Machine-learning estimates, not calculations

Within surrogate r2SCAN+rVV10, monoclinic Ba2Bi2O5(100) covered by hexagonal Pt2Si3(10-10) (remark: this method failed a lab check: work of separation) is found to have a work of separation of 1.31 J/m².

β-Co(111) covered by hexagonal YGa2(11-20) was studied in surrogate r2SCAN+rVV10, where its work of separation equals 3.24 J/m².

orthorhombic YGe(010) covered by body-centered cubic Mo(111) was studied in surrogate r2SCAN+rVV10, where its work of separation equals 3.14 J/m².

monoclinic As2Se3(010) covered by hexagonal TaSi2(0001) was studied in surrogate r2SCAN+rVV10 (remark: this method failed a lab check: work of separation), where its work of separation equals 0.96 J/m².

tetragonal MnO2(100) covered by rhombohedral B6P(10-11) was studied in surrogate r2SCAN+rVV10, where its work of separation equals 3.27 J/m².

I4/mmm Pt2Si(112) on P4/mmm SrNb4O6(001) was studied in surrogate r2SCAN+rVV10, where its work of separation equals 1.88 J/m².

tetragonal TlInTe2(110) covered by rhombohedral CuAlO2(01-12) was studied in surrogate r2SCAN+rVV10, where its work of separation equals 0.63 J/m².

Within surrogate r2SCAN+rVV10, cubic Nb3Sn(110) covered by cubic MgAg(110) is found to have a work of separation of 2.75 J/m².

cubic LaAlO3(110) covered by cubic SiC2N4(110) was studied in surrogate r2SCAN+rVV10, where its work of separation equals 1.18 J/m².

hexagonal Hf2S(0001) covered by tetragonal YSi2(001) was studied in surrogate r2SCAN+rVV10, where its work of separation equals 3.84 J/m².

rhombohedral InF3(10-14) covered by cubic HfB12(100) was studied in surrogate r2SCAN+rVV10 (remark: this method failed a lab check: work of separation), where its work of separation equals 2.19 J/m².

P4/mmm MnGa(001) on P63/mmc CuAlO2(10-10) was studied in surrogate r2SCAN+rVV10 (remark: this method failed a lab check: work of separation), where its work of separation equals 1.94 J/m².

Within surrogate r2SCAN+rVV10, P63/mmc Ho(0001) on R-3m Sr3V2O8(0001) (remark: this method failed a lab check: work of separation) is found to have a work of separation of 1.32 J/m².

cubic CaS(100) covered by NaCl-type GdSb(100) was studied in surrogate r2SCAN+rVV10 (remark: this method failed a lab check: work of separation), where its work of separation equals 0.72 J/m².

Within surrogate r2SCAN+rVV10, WC-type ZrTe(11-20) covered by monoclinic NbTe2(20-1) is found to have a work of separation of 1.19 J/m².

Within surrogate r2SCAN+rVV10, rhombohedral BaGeF6(01-12) covered by hexagonal MoP(0001) (remark: this method failed a lab check: work of separation) is found to have a work of separation of 1.03 J/m².

P63/mmc Tc(0001) on Pm-3m YbIn(110) was studied in surrogate r2SCAN+rVV10, where its work of separation equals 3.08 J/m².

Within surrogate r2SCAN+rVV10, yellow TlI(111) covered by cubic TiC(100) (remark: this method failed a lab check: work of separation) is found to have a work of separation of 0.47 J/m².

P-421c Pd4S(001) on R-3m B6O(01-12) was studied in surrogate r2SCAN+rVV10 (remark: this method failed a lab check: work of separation), where its work of separation equals 3.6 J/m².

Within surrogate r2SCAN+rVV10, hexagonal Sr(0001) covered by cubic LaRh2(100) is found to have a work of separation of 2 J/m².

hexagonal NbAu2(10-10) covered by tetragonal Ta2Si(101) was studied in surrogate r2SCAN+rVV10, where its work of separation equals 4.58 J/m².

orthorhombic In4Te3(010) covered by hexagonal Na3Sb(0001) was studied in surrogate r2SCAN+rVV10, where its work of separation equals 0.34 J/m².

pyroxene-type BiGaO3(010) covered by α-GaF3(01-12) was studied in surrogate r2SCAN+rVV10, where its work of separation equals 0.38 J/m².

P63/mmc Ti3Al(0001) on P-3m1 Ba5Nb4O15(0001) was studied in surrogate r2SCAN+rVV10 (remark: this method failed a lab check: work of separation), where its work of separation equals 1.9 J/m².

Within surrogate r2SCAN+rVV10, 3C-Ag(111) covered by hexagonal AuSn(10-10) is found to have a work of separation of 1.52 J/m².

F-43m NbRuSb(110) on Fd-3m La2Zr2O7(110) was studied in surrogate r2SCAN+rVV10, where its work of separation equals 1.26 J/m².

Within surrogate r2SCAN+rVV10, cubic NbO(110) covered by hexagonal Mo2GaC(0001) is found to have a work of separation of 2.63 J/m².

rhombohedral Fe2O3(01-12) covered by orthorhombic HfSi2(001) was studied in surrogate r2SCAN+rVV10 (remark: this method failed a lab check: work of separation), where its work of separation equals 2.1 J/m².

Within surrogate r2SCAN+rVV10, HfO2(010) (Pbca) covered by tetragonal Nb5Si3(100) (remark: this method failed a lab check: work of separation) is found to have a work of separation of 2.19 J/m².

P63/mcm Hf5Ge3(0001) on Fm-3m Cu(100) was studied in surrogate r2SCAN+rVV10, where its work of separation equals 3.48 J/m².

P4132 Nb3Al2C(100) on P4/nmm ZrS(001) was studied in surrogate r2SCAN+rVV10, where its work of separation equals 2.24 J/m².

tetragonal AgLaOS(102) covered by cubic VFeSb(100) was studied in surrogate r2SCAN+rVV10, where its work of separation equals 1.95 J/m².